{"formula": "amorphous AlTaScOx (Al:Ta:Sc = 71:23:6)", "xc": "an ML model of a learned potential", "density [g/cm³]": 4.5}